| compound | symmetry | system | theory | remark | result |
|---|---|---|---|---|---|
| Ta2Co contact to ZnS (001) | - | - | ML-r2SCAN with HSE06 band edges | this method failed a lab check | electron barrier height 1.20 eV |
| BaTiMoO6 | P-31c | at 300 K | ML-DFT-r2SCAN | - | lattice thermal conductivity κ_l in the absence of isotopic disorder 2.02 W/m-K |
| largely disordered HfBa/amorphous HfO2, interfacial oxygen 2 nm⁻² | - | - | ML-DFT-r2SCAN | a learned potential made the glass | rigid work of separation 3.15 J/m^2 |
| Ca2Ge (100) on top of Ga7Te10 (01-12) | - | - | ML-r2SCAN+rVV10 | this method failed a lab check | work of interfacial separation 1.46 J/m^2 |
| PtTa2S6 | Fdd2, No. 43 | - | ML-DFT-r2SCAN | without LO-TO splitting | highest Γ-point phonon frequency 419 cm⁻¹ |
| amorphous Fe38In23B39 alloy (at.%) | - | - | ML-DFT-r2SCAN | a learned potential made the glass | volumetric mass density 6.84 g/cm³ |
| Hf2Ru17(21-31) | R-3m, No. 166 | - | ML-DFT-r2SCAN | - | γ_surf 2.63 J/m^2 |
| Ba3CaH2S3 | P4/mmm | (100) surface | ML-r2SCAN+D4 | - | ionization energy 4.58 eV |
| Ni3ZnAs2 | P4/mnc | - | ML-DFT-r2SCAN | - | plasma energy 4.26 eV |
| a-Zr43Se6S51 (at.%) | - | - | ML-r2SCAN+rVV10 | a learned potential made the glass | tensile modulus 89 GPa |
| amorphous W36Ni32Ba26Zr6 oxide | - | - | ML-DFT-r2SCAN | a learned potential made the glass | static dielectric constant ε_0 11.7 |
| Cd2TeS | I-42d | - | ML-DFT-r2SCAN | - | electronic contribution to the dielectric constant from r2SCAN 6.64 |